# Predictions of a model fitted to DFT for possibly hypothetical materials

We ran ML-r2SCAN+rVV10 with HSE06 band edges on the tetragonal SrHBr(001)/rhombohedral InSe(0001) interface and found that its valence offset (film less substrate) is -1.27 eV.